Estimates for ideal, clean interfaces

{"compound": "rhombohedral NiS(112̄0)/C15 HfMo₂(100) interface", "method": "ML-predicted r2SCAN+rVV10", "work of separation [J/m²]": 4.21}
{"compound": "orthorhombic Cu₃Sn(100)/tetragonal LaCuOSe(100) interface", "method": "ML-predicted r2SCAN+rVV10", "remark": "this method failed a lab check: work of separation", "work of separation [J/m²]": 0.89}
{"compound": "C2/m Ni3Sn4(100) on Im-3m W(110)", "method": "ML-predicted r2SCAN+rVV10", "work of separation [J/m²]": 3.61}
{"compound": "cubic ScSb(100)/hexagonal NbB₂(101̄1) interface", "method": "ML-predicted r2SCAN+rVV10", "work of separation [J/m²]": 1.96}
{"compound": "tetragonal Ni₂B(110)/fcc Ni(111) interface", "method": "ML-predicted r2SCAN+rVV10", "work of separation [J/m²]": 4.15}
{"compound": "Ru(0001)/MgCO₃(101̄4) interface", "method": "ML-predicted r2SCAN+rVV10", "remark": "this method failed a lab check: a work of adhesion's change between two substrates", "work of separation [J/m²]": 0.7}
{"compound": "Ce(001) on NaCl(001) (rock salt structure)", "method": "ML-predicted r2SCAN+rVV10", "remark": "this method failed a lab check: a work of adhesion's change between two substrates", "work of separation [J/m²]": 0.38}
{"compound": "zinc-blende BeTe(100)/cubic GeTe(100) interface", "method": "ML-predicted r2SCAN+rVV10", "work of separation [J/m²]": 0.44}
{"compound": "Ca(111)/LiYF₄(101) interface", "method": "ML-predicted r2SCAN+rVV10", "remark": "this method failed a lab check: a work of adhesion's change between two substrates", "work of separation [J/m²]": 0.61}
{"compound": "bcc W(110)/tetragonal CuInS₂(103) interface", "method": "ML-predicted r2SCAN+rVV10", "remark": "this method failed a lab check: work of separation", "work of separation [J/m²]": 2.6}
{"compound": "tetragonal MnF₂(100)/orthorhombic Ag₂GeO₃(011) interface", "method": "ML-predicted r2SCAN+rVV10", "work of separation [J/m²]": 0.73}
{"compound": "Rh(001) on Ta-ended TaB2(0001) (aluminium diboride structure)", "method": "ML-predicted r2SCAN+rVV10", "remark": "this method has passed no lab check, and failed one on pairs that react", "work of separation [J/m²]": 6.74}
{"compound": "hexagonal Hf₂S(101̄2)/orthorhombic CaBr₂(010) interface", "method": "ML-predicted r2SCAN+rVV10", "remark": "this method failed a lab check: work of separation", "work of separation [J/m²]": 0.82}
{"compound": "cubic CdTe(110)/orthorhombic AlTaO₄(010) interface", "method": "ML-predicted r2SCAN+rVV10", "work of separation [J/m²]": 0.48}
{"compound": "monoclinic CuAl(001)/trigonal CaCd₂Sb₂(0001) interface", "method": "ML-predicted r2SCAN+rVV10", "remark": "this method failed a lab check: work of separation", "work of separation [J/m²]": 1.57}
{"compound": "Sn(100) on PbWO4(001) (scheelite structure)", "method": "ML-predicted r2SCAN+rVV10", "remark": "this method failed a lab check: a work of adhesion's change between two substrates", "work of separation [J/m²]": 0.39}